Estimated by a model fitted to DFT

Al2O3 in R-3c, migration of the tin interstitial, corundum, q = +2 by ML-r²SCAN -> migration barrier 2.6 eV
4H-SiC in P63mc, Sn on C's site next to Sn on Si's site by ML-estimated HSE06 (remark: shallow levels aren't counted) -> E(+1/+2) - E_VBM 0.34 eV